Predictions of a model fitted to DFT for known or invented materials (not calculations)

triclinic F₄NiOTlZn (P-1); ML-r2SCAN+U; bulk modulus 81 GPa
amorphous Sb42Ge3Se55; ML-r2SCAN+rVV10 (remark: a learned potential made the glass); density 5.23 g/cm³